ML-HSE06 gives Sr7Zr(BO3)6 [R-3] an electronic dielectric constant of 2.86.
ML-HSE06, on the structure from r2SCAN predicts that La2Lu14Mo7WO48 [P-1] has a high-frequency dielectric constant (HSE06) of 4.33.
ML-r2SCAN gives NbSc2SbN8 [C2221] an electronic dielectric constant of 10.6.
ML-HSE06 gives Sr3CaO8 [I-43m] an electronic dielectric constant of 2.89.
ML-HSE06 predicts that La5Zn2SbTe11 [P1] has an electronic dielectric constant of 10.6.
ML-HSE06 predicts that HfTaO3N [Pca21] has an electronic dielectric constant of 5.73.
ML-r2SCAN predicts that niobium oxide dibromide [C2/m] has an ε_elec from r2SCAN of 5.60.
ML-r2SCAN predicts that Ba2SrMgTh2O8 [P-3m1] has an ε_elec from r2SCAN of 4.01.